| compound | space group | case | theory | remark | result |
|---|---|---|---|---|---|
| Sr7Zr(BO3)6 | R-3 | - | ML-HSE06 | - | ε_inf 2.86 |
| Ca₂Au₃Al₄Sn | P4̄m2 | - | ML-r²SCAN | - | plasma frequency ωp 5.20 eV |
| Zn2Ni2Hg3S7 | Cmc21 | temperature: 300 | ML-r²SCAN | - | direction-averaged phonon thermal conductivity of the isotopically pure crystal at 300 K from the Boltzmann transport equation with r2SCAN 1.01 W/(m K) |
| (112̄0) Mg₄Ta₅O₁₅ surface | R3m | - | ML-r²SCAN | - | surface energy σ 1.26 J m-2 |
| (001) Ta₂Os₄NbSn surface | P4/mmm | - | ML-r²SCAN | - | workfunction 4.23 eV |
| melt-quenched amorphous Ga₂O₃-Al₂O₃-In₂O₃-ZnO (molar ratio 31.9:18.5:17.6:31.9) | - | - | ML-r²SCAN+rVV10 | a learned potential made the glass | tensile modulus 111 GPa |
| BaZrO₃ (BZO) | Pnma | (210) face | an ML model of the study of adsorption in HSE06 (starting from r²SCAN's structures) | - | HSE06-calculated fluorine adsorption energy ΔE_F 0.45 eV |
| CdAlON | Pca2₁ | N on the O site | ML-r²SCAN with HSE06 band edges | further charges may be stable | (0/−) acceptor level above the valence band 1.22 eV |
| cubic SrTe(100)/oP₁₀-CrB₄(100) junction, lattice match 3 | - | - | ML-r²SCAN+rVV10 | this method failed a lab check | ideal work of separation 1.55 J m-2 |
| (101) TlVF₆ surface | Pnma | - | ML-r²SCAN+U+rVV10 | - | valence band maximum below the vacuum level 8.61 eV |
| Y2Th6Ge3H2O22 | P-3m1 | - | ML-HSE06 | - | estimated band gap 5.48 eV |
| Pm-3m Ca3PN(110) on Pmc21 InGaN2(100) [wurtzite (11-20)] | - | - | ML-r²SCAN+rVV10 with HSE06 band edges | - | hole barrier from the film into the substrate 1.14 eV |